- KNa5AlAs3 (C2/m, No. 12): ML-HSE06 estimated band gap 1.23 eV
- RaTi2Se5 (C2): ML-GW (G0W0@r2SCAN) estimated band gap 1.04 eV
- Co2IrGa3 (P63cm, No. 185): ML-HSE06 estimated band gap 0.00 eV
- PdSi2Se6 (C2/m, No. 12): ML-HSE06 estimated band gap 0.57 eV
- Eu(NH3)2Br2 (C2/m): ML-HSE06 estimated band gap 2.65 eV
- Na2Sr7Cu2PoSe6 (P-31c, No. 163): ML-DD-RSH-CAM with spin-orbit coupling estimated band gap 1.86 eV
- Mg2HfS4 (P4122): ML-DD-RSH-CAM with spin-orbit coupling estimated band gap 3.34 eV
- K2PbS2 (P222, No. 16): an ML model of an optimally tuned hybrid with spin-orbit coupling estimated band gap 2.96 eV
- Sc2SbP (P-4m2): ML-HSEsol estimated band gap 0.00 eV
- NaHg(CN)2I (P21): ML-HSE06 estimated band gap 3.81 eV
- Ba16TiSn7S32 (P1, No. 1): ML-HSE06 estimated band gap 3.11 eV
- Ru7O13 (P-1): ML-HSE06 estimated band gap 0.34 eV
- Lu2ZnTiO6 (P21/c, No. 14): ML-HSE06 estimated band gap 4.76 eV
- RbScO2 (R-3m, No. 166): ML-HSE06 estimated band gap 4.98 eV
- Si8H2N4F4·2H2O (P21/c): ML-HSE06 estimated band gap 4.56 eV
- Hf9Zr5Ga2Ge16 (P63/m): ML-HSE06 estimated band gap 0.00 eV
- Al3Si6Ag3As4P30 (C2/c, No. 15): ML-HSE06 estimated band gap 1.40 eV
- CaY10O16 (R3m, No. 160): ML-HSE06 estimated band gap 5.50 eV
- CsInTe (P4/nmm, No. 129): ML-HSE06 estimated band gap 0.71 eV
- Cs4BaLiAs6O19 (I-4): ML-HSE06 estimated band gap 0.34 eV
- Sr(N3)2·2H2O (P21/c): ML-HSE06 estimated band gap 5.73 eV
- Cs2GaAlS4 (I-4, No. 82): ML-HSE06 estimated band gap 4.29 eV
- Rb4PoSe (P4/mmm, No. 123): ML-HSE06 estimated band gap 2.20 eV
- NaCdNiWO5 (P3m1, No. 156): ML-HSE06 estimated band gap 0.97 eV
- ZrHSI (P4/mmm, No. 123): ML-HSE06 estimated band gap 1.76 eV
- GaGeSe2 (I-42d, No. 122): ML-HSE06 estimated band gap 0.00 eV
- CoFe2Te3 (Pmmn, No. 59): ML-DD-r2SCANH with spin-orbit coupling estimated band gap 0.89 eV
- cesium hexachloromolybdate(IV) (Fm-3m, No. 225): ML-HSE06 estimated band gap 1.51 eV
- In10Sb9Te20 (I4/m, No. 87): ML-HSE06 estimated band gap 0.00 eV
- WSbI (P63mc, No. 186): ML-G0W0 with spin-orbit coupling estimated band gap 1.06 eV
- AgInSnTe4 (I-4, No. 82): ML-HSE06 with spin-orbit coupling estimated band gap 1.06 eV
- NiPd4O5 (Ama2, No. 40): ML-HSE06 estimated band gap 1.04 eV